Formula, Theory, Remark, Φ_Bn [eV]
TaAl₃ on Si (001), ML-r²SCAN with HSE06 band edges, this method failed a lab check, 0.37
ZrIr₃ on c-BN (110), ML-r²SCAN with HSE06 band edges, this method failed a lab check, 3.03
ErPt₂ on c-BN (110), ML-r²SCAN with HSE06 band edges, this method failed a lab check; 4f levels left out, 2.63
LuSi on AlGaAs2(001), ML-r²SCAN with HSE06 band edges, this method failed a lab check, 0.65
Y₃Au₂ on 4H-SiC (0001̄), ML-r²SCAN with HSE06 band edges, this method failed a lab check, 1.70
ScPt on AlAs (001), ML-r²SCAN with HSE06 band edges, this method failed a lab check, 0.63
"TiAl on Si (110), with segregated Pt", ML-r²SCAN with HSE06 band edges, this method failed a lab check, 0.52
WIr on CdTe(001), ML-r²SCAN with HSE06 band edges, this method failed a lab check, 0.59
ErH₂ on GaN (0001̄), ML-r²SCAN with HSE06 band edges, this method failed a lab check; 4f levels left out, 0.31
Ti3SiC2 on 3C-SiC(110), ML-r²SCAN with HSE06 band edges, this method failed a lab check, 0.44
V₃Rh on CdSe (0001), ML-r²SCAN with HSE06 band edges, this method failed a lab check, -0.46
Er₂Pt on α-Ga₂O₃ (0001), ML-r²SCAN with HSE06 band edges, this method failed a lab check; 4f levels left out, -0.07
ScNi2Ga on ZnTe(110), ML-r²SCAN with HSE06 band edges, this method failed a lab check, 0.71
"ScSb on Si (110), with segregated In", ML-r²SCAN with HSE06 band edges, this method failed a lab check, 0.50
ZrGa₂ on O-terminated diamond (001), ML-r²SCAN with HSE06 band edges, this method failed a lab check, 3.27
YSn3 on ZnTe(001), ML-r²SCAN with HSE06 band edges, this method failed a lab check, 0.77